Approximate values from a learned model for known or invented materials (not first-principles results):

Task: estimate the ML-r2SCAN with HSE06 band edges result for Cl on S's site in CdS2 in Pa-3 (in the growth that favours it most) (remark: further charges may be stable).
Answer: formation energy with the Fermi level at midgap 0.58 eV

Q: What does an ML model of the study of a defect (r2SCAN, against HSE06's band edges) give for an arsenic self-interstitial in TiZnCdAs2O7 in C2/c (remark: further charges may be stable)?
A: The E_f(defect) at EF = (EV + EC)/2 for the most favorable chemical potentials is 3.07 eV.